Surrogate-model predictions

crystal  symmetry  system  method  remark  result
CdTe  -  pair made of a Sc substitutional on Cd and a W substitutional on Cd  estimated HSE06  shallow levels aren't counted  transition level above valence band (+2/+1) 0.73 eV
4H-SiC  P63mc  Be on Si's site next to vanadium (V, which isn't a vacancy) on Si's site  surrogate HSE06  shallow levels aren't counted  transition level above valence band (-1/-2) 1.96 eV
monoclinic ZrO$_{2}$  -  pair made of a La substitutional on Zr and a W substitutional on Zr  ML-predicted HSE06  shallow levels aren't counted  transition level above valence band (-1/-2) 4.96 eV
MgO  -  pair made of an Al substitutional on Mg and a Be interstitial defect  ML-estimated HSE06  shallow levels aren't counted  transition level above valence band (+1/0) 6.53 eV
bixbyite In2O3  Ia-3  Mg on In's site next to Mn on In's site  ML-HSE06  shallow levels aren't counted  transition level above valence band (0/-1) 1.93 eV
alpha-Al$_{2}$O$_{3}$  R$\bar{3}$c  pair made of a Fe substitutional on Al and a Te substitutional on O  surrogate HSE06  shallow levels aren't counted  transition level above valence band (0/-1) 4.45 eV
GaN  -  pair made of a Mo substitutional on Ga and an Y substitutional on Ga  ML-HSE06  shallow levels aren't counted  transition level above valence band (+1/0) 2.52 eV
wurtzite BeO  P6$_{3}$mc  pair made of a F substitutional on O and a Ni interstitial defect  ML-estimated HSE06  shallow levels aren't counted  transition level above valence band (+2/+1) 3.49 eV